A fitted model's guesses for known or invented materials.

ML-DFT (r2SCAN) run on BaAg2Si2Al2 (R-3m) finished: formation energy = -0.2 eV atom⁻¹
ML-DFT (r2SCAN) run on Fe2 Mo3 Ni9 Sn1 Ti2 (Cm) finished: plasma energy = 2.2 eV